Surrogate-model predictions

Compound, Method, Remark, W_sep [J/m²]
Cmmm Nb5B6(010)/P21/c TaON(11-1) interface, ML-predicted r²SCAN+rVV10, this method failed a lab check: work of separation, 3.3
Fdd2 Sr3As4(110)/Pm-3m BaSnO3(100) interface, ML-predicted r²SCAN+rVV10, -, 1.53
P-62m TaN(10-10) on Fm-3m ScSb(100), ML-predicted r²SCAN+rVV10, -, 2.43
Pm-3m SrTl(111)/Pm-3m YPd3(100) interface, ML-predicted r²SCAN+rVV10, -, 2.55
P42/mnm IrO2(110)/P4/mbm KAlF4(001) interface, ML-predicted r²SCAN+rVV10, this method failed a lab check: work of separation, 0.21
Fm-3m Ca(110) on Fd-3m YPt2(100), ML-predicted r²SCAN+rVV10, -, 2.42
Cmcm Pd3S(001)/Cmc21 Gd3GaO6(110) interface, ML-predicted r²SCAN+rVV10, this method failed a lab check: work of separation, 1.28
Pm-3m VTc(111) on R-3m KErTe2(0001), ML-predicted r²SCAN+rVV10, this method failed a lab check: work of separation, 0.7
Fd-3m ScNi2(110) on Pm-3m YZn(110), ML-predicted r²SCAN+rVV10, -, 3.3
Pmn21 WTe2(001) on Im-3m Nb(110), ML-predicted r²SCAN+rVV10, -, 1.62
P63/mmc Zr2InN(10-10)/P6/mmm ScB2(10-11) interface, ML-predicted r²SCAN+rVV10, -, 1.72
P63/mmc Cd(0001)/R-3c InF3(01-12) interface, ML-predicted r²SCAN+rVV10, this method failed a lab check: work of separation, 0.57
R-3m KLaS2(10-14)/F-43m TiCoSb(110) interface, ML-predicted r²SCAN+rVV10, -, 0.94
Sr(001) deposited on TiSi(110), ML-predicted r²SCAN+rVV10, "this method has passed no lab check, and failed one on pairs that react", 1.53
Pm-3m BaMoO3(100)/P63/mmc Co(10-10) interface, ML-predicted r²SCAN+rVV10, -, 2.59
Ccce AuSn4(010) on Pm-3m BaMoO3(100), ML-predicted r²SCAN+rVV10, -, 0.98